# Learned estimates of DFT results for possibly hypothetical materials

Task: estimate the ML-r²SCAN+U result for magnetoplumbite (lead hexaferrite).
Answer: energy separation to the next conduction band of the same spin 0.00 eV